Estimates, from a fitted model

For each compound: ML-estimated modulus of compression [GPa]; ML-estimated thermal conductivity λ [W/(cm K)]; ML-estimated formation enthalpy [eV/atom]
HoRe9As22: 159 0.044 -0.25
MoCoAs2 (P63/mmc, no. 194): 151 0.15 -0.32
Mg(LiO)2: 105 0.15 -2.5
CsEr3Fe4S11: 45.6 0.016 -1.4
YMnFeO5: 171 0.036 -2.6
K4NaGaH8: 17.7 0.015 -0.30
PO2: 25.5 0.050 -2.2
K2ZrTe3O12: 71 0.028 -1.8
Li0.12Mn0.88O: 139 0.045 -2.0
InAl66: 75 2.0 -0.04
Hf3N2O: 254 0.24 -2.2
Si12O19: 35.1 0.14 -2.8
Mn0.17Zn0.83ZrO3: 175 0.032 -3.0
Sr6LuIn3F24: 72 0.014 -3.7
Sr2CuTe0.34W0.66O6: 134 0.022 -2.4
NaHgMg2F7 (Fd-3m, no. 227): 72 0.016 -3.1
Ba2CdSb2 (P63/mmc, no. 194): 33.6 0.009 -1.0
TmMgFe4 (F-43m, no. 216): 109 0.13 -0.10
YAgF4: 87 0.016 -3.3
Fe1.05Te0.67S0.33: 41.2 0.027 -0.28
Ho4O13Si2Tm2: 158 0.025 -3.8
In2SnSb: 44.6 0.26 -0.07
Ce3GeC2: 77 0.021 -0.63
Te3Ga: 24.5 0.011 -0.28